# ML estimates for known or invented materials

ML-r2SCAN with HSE06 band edges run on CuAlCl4 in P-42c, Cr on Al's site, in the growth that favours it most (remark: further charges may be stable) finished: formation energy with the Fermi level at midgap = 1.03 eV
ML-r2SCAN with HSE06 band edges run on double perovskite La2ZnPtO6, Sm_La, in the growth that favours it most (remark: further charges may be stable) finished: formation energy with the Fermi level at midgap = 0.15 eV
ML-r2SCAN with HSE06 band edges run on NaInSe2 in No. 122, Na_In, in the growth that favours it most (remark: further charges may be stable) finished: formation energy with the Fermi level at midgap = 1.74 eV
ML-r2SCAN+rVV10 with HSE06 band edges run on Mg2BeSiTe4 in No. 121, Pm_Mg, in the growth that favours it most (remark: further charges may be stable) finished: formation energy with the Fermi level at midgap = 1.96 eV
ML-r2SCAN+rVV10 with HSE06 band edges run on MgZnSi2As4 in No. 82, V_Mg, in the growth that favours it most (remark: further charges may be stable) finished: formation energy with the Fermi level at midgap = 1.35 eV
ML-r2SCAN with HSE06 band edges run on K2Ca6Si4O15 in No. 13, Ni_Si, in the growth that favours it most (remark: further charges may be stable) finished: formation energy with the Fermi level at midgap = 0.34 eV
ML-r2SCAN with HSE06 band edges run on scandium orthotantalate in No. 88, Zr_Ta, in the growth that favours it most (remark: further charges may be stable) finished: formation energy with the Fermi level at midgap = -0.23 eV
ML-r2SCAN with HSE06 band edges run on Mg6GaN5 in P63/mcm, N on Ga's site, in the growth that favours it most (remark: further charges may be stable) finished: formation energy with the Fermi level at midgap = 4.51 eV
ML-r2SCAN with HSE06 band edges run on Ba3SrO4 in Cmmm, C on O's site, in the growth that favours it most (remark: further charges may be stable) finished: formation energy with the Fermi level at midgap = 2.40 eV
ML-r2SCAN with HSE06 band edges run on LiLaNiSn in No. 216, Mg_La, in the growth that favours it most (remark: further charges may be stable) finished: formation energy with the Fermi level at midgap = 0.48 eV
ML-r2SCAN with HSE06 band edges run on BaGa2Si3O10 in No. 11, V_Ba, in the growth that favours it most (remark: further charges may be stable) finished: formation energy with the Fermi level at midgap = 1.96 eV
ML-r2SCAN with HSE06 band edges run on Tb2Ti2O5S2 in I4/mmm, Cl on O's site, in the growth that favours it most (remark: further charges may be stable) finished: formation energy with the Fermi level at midgap = 1.01 eV
ML-r2SCAN+rVV10 with HSE06 band edges run on sulvanite-type copper tantalum telluride, H_i, in the growth that favours it most (remark: further charges may be stable) finished: formation energy with the Fermi level at midgap = 1.79 eV
ML-r2SCAN with HSE06 band edges run on AlGaB2As4 in No. 82, V_Al, in the growth that favours it most (remark: further charges may be stable) finished: formation energy with the Fermi level at midgap = 2.42 eV
ML-r2SCAN with HSE06 band edges run on barium calcium niobate in No. 164, La_Ba, in the growth that favours it most (remark: further charges may be stable) finished: formation energy with the Fermi level at midgap = -1.33 eV
an ML model of the study of a defect (r2SCAN, against HSE06's band edges, with one trapped carrier's self-interaction removed) run on MgZr3Sn3O13 in No. 173, H_i (remark: further charges may be stable) finished: E_f(defect) at EF = (EV + EC)/2 for the most favorable chemical potentials = -0.15 eV